# ML estimates for known or invented materials

ML-r2SCAN run on Nb2V3Fe5O20 in P1 finished: mean phonon frequency = 383 cm-1